ML estimates for materials that may not exist (not simulated directly):

1. Ca5Ag2In [#140]: ML-r²SCAN wavelength (dip in reflectance) 603 nm
2. Zn2Co2Ni [#139]: ML-r²SCAN cohesive energy 3.43 eV/atom